Properties predicted by machine learning for real and hypothetical materials.

amorphous gallium-germanium-tellurium (20 at.% Ga, 15 at.% Ge and 65 at.% Te) by ML-r2SCAN with HSE06's shift (remark: a learned potential made the glass; this method failed a lab check) -> predicted Tauc gap 0.67 eV
amorphous iron-barium-tellurium (32 at.% Fe, 15 at.% Ba and 53 at.% Te) by ML-r2SCAN with HSE06's shift (remark: a learned potential made the glass; this method failed a lab check) -> predicted Tauc gap 1.42 eV
a-Ta₁₃.₉Si₁₀Al₈.₄O₆₇.₆ by ML-r2SCAN with HSE06's shift (remark: a learned potential made the glass; this method failed a lab check) -> predicted Tauc gap 5.01 eV
a-Hf₂₆.₈Al₁₃.₂O₃₃.₆N₂₆.₄ by ML-r2SCAN with HSE06's shift (remark: a learned potential made the glass; this method failed a lab check) -> predicted Tauc gap 3.58 eV
a-La₂₅.₉Ta₁₀.₁O₆₄ by ML-r2SCAN with HSE06's shift (remark: a learned potential made the glass; this method failed a lab check) -> predicted Tauc gap 5.11 eV
amorphous titanium-gallium-tellurium (59 at.% Ti, 27 at.% Ga and 14 at.% Te) by ML-r2SCAN with HSE06's shift (remark: a learned potential made the glass; this method failed a lab check) -> predicted Tauc gap 2.61 eV
amorphous barium-arsenic-tellurium (25 at.% Ba, 8 at.% As and 67 at.% Te) by ML-r2SCAN with HSE06's shift (remark: a learned potential made the glass; this method failed a lab check) -> predicted Tauc gap 1.17 eV
a-Bi₁₉Al₁₃.₂Hf₆.₆O₆₁.₃ by ML-r2SCAN with HSE06's shift (remark: a learned potential made the glass; this method failed a lab check) -> predicted Tauc gap 3.58 eV